{"compound": "Pd5BiSe", "space_group": "P4/mmm, No. 123", "method": "ML-DFT-r2SCAN", "stiffness matrix element C44 [GPa]": 28.9}
{"compound": "Mg2ZnInTe3P9", "space_group": "Cm, No. 8", "method": "ML-DFT-r2SCAN", "stiffness matrix element C44 [GPa]": 27.6}
{"compound": "Nb12SnGeN2", "space_group": "Cmmm", "method": "ML-DFT-r2SCAN", "stiffness matrix element C44 [GPa]": 66.4}
{"compound": "Y10Ni5Pt3Au2", "space_group": "P63/mmc, No. 194", "method": "ML-DFT-r2SCAN", "stiffness matrix element C44 [GPa]": 31.5}
{"compound": "Ca2ZnSb2", "space_group": "Ibam, No. 72", "method": "ML-DFT-r2SCAN", "stiffness matrix element C44 [GPa]": 19.9}
{"compound": "TiZn8Ni8Mo", "space_group": "I4/mmm", "method": "ML-DFT-r2SCAN", "stiffness matrix element C44 [GPa]": 107.6}
{"compound": "Mn8FeGa3", "space_group": "P63mc", "method": "ML-DFT-r2SCAN", "stiffness matrix element C44 [GPa]": 48.3}
{"compound": "Li2LaS3", "space_group": "P-3m1, No. 164", "method": "ML-r2SCAN+rVV10", "stiffness matrix element C44 [GPa]": 16.2}
{"compound": "YCMoS6", "space_group": "P-31c, No. 163", "method": "ML-DFT-r2SCAN", "stiffness matrix element C44 [GPa]": 16.4}
{"compound": "Ba6Cu2Ag9Ge16Pd", "space_group": "C2/m", "method": "ML-DFT-r2SCAN", "stiffness matrix element C44 [GPa]": 29.7}
{"compound": "Sr2AgAu2Cu", "space_group": "Ibam, No. 72", "method": "ML-DFT-r2SCAN", "stiffness matrix element C44 [GPa]": 21.5}
{"compound": "LaCuBi", "space_group": "P63/mmc, No. 194", "method": "ML-r2SCAN+rVV10", "stiffness matrix element C44 [GPa]": 45.8}
{"compound": "AlCd5Sb8TeO", "space_group": "P4/mmm", "method": "ML-DFT-r2SCAN", "stiffness matrix element C44 [GPa]": 12.9}
{"compound": "ordered Ga0.2Al0.8Sb", "space_group": "Imm2, No. 44", "method": "ML-r2SCAN+rVV10 and r2SCAN", "stiffness matrix element C44 [GPa]": 37.8}
{"compound": "Fe2OsSc", "space_group": "F-43m, No. 216", "method": "ML-DFT-r2SCAN", "stiffness matrix element C44 [GPa]": 88.4}
{"compound": "LaAgTi2Se6", "space_group": "P-31c", "method": "ML-r2SCAN+rVV10", "stiffness matrix element C44 [GPa]": 13.5}
{"compound": "Ta2Si9B36C", "space_group": "Cm, No. 8", "method": "ML-DFT-r2SCAN", "stiffness matrix element C44 [GPa]": 161.7}
{"compound": "Ta3Re2B2", "space_group": "Pmm2, No. 25", "method": "ML-DFT-r2SCAN", "stiffness matrix element C44 [GPa]": 206.0}
{"compound": "RuAuB", "space_group": "Pnma", "method": "ML-DFT-r2SCAN", "stiffness matrix element C44 [GPa]": 70.7}
{"compound": "Li2SrCO4", "space_group": "P3121", "method": "ML-DFT-r2SCAN", "stiffness matrix element C44 [GPa]": 43.0}
{"compound": "TiAuSb", "space_group": "F-43m, No. 216", "method": "ML-DFT-r2SCAN", "stiffness matrix element C44 [GPa]": 39.6}
{"compound": "La2Sc3RuSn2", "space_group": "Pm, No. 6", "method": "ML-DFT-r2SCAN", "stiffness matrix element C44 [GPa]": 36.7}
{"compound": "Mg2ZnGe3", "space_group": "P4/mmm, No. 123", "method": "ML-DFT-r2SCAN", "stiffness matrix element C44 [GPa]": 11.7}
{"compound": "Co2Rh3Pt4", "space_group": "C2/m, No. 12", "method": "ML-DFT-r2SCAN", "stiffness matrix element C44 [GPa]": 135.3}